| Crystal | Symmetry | System | Theory | Result |
|---|---|---|---|---|
| triclinic Al₂InGaO₆ | P1, triclinic | - | ML-r²SCAN+U | κ_L,min 1.9 W m-1 K-1 |
| triclinic Gd₂Sc₂Zn₉S₄O₉ | P-1, triclinic | neutral oxygen vacancy, O-rich limit | ML-DFT (r2SCAN) | change in total magnetic moment 0.0 μ_B |
| tetragonal CoMnAu₂ | P4/mmm, tetragonal | - | ML-DFT (r2SCAN) | reflectivity at 633 nm 59 % |
| BaWO₄(001) covered by Ce(001) | - | - | ML-r²SCAN+rVV10 | interface distance d_int 1.9 angstrom |